# Surrogate-model predictions (not first-principles results)

When BaCd4Se4S (Imm2) is calculated with ML-r²SCAN, the electronic permittivity by r2SCAN is 6.1.

We ran ML-HSE06 on KRb2Gd3S6 (Cmc21) and found that its electronic permittivity is 4.5.

When uranyl chloride (UO2Cl2) (Pnma, no. 62) is calculated with ML-HSE06, the electronic permittivity is 3.5.

We ran ML-HSE06 on Rb2W(BrO3)6 (P-3c1) and found that its electronic permittivity is 3.1.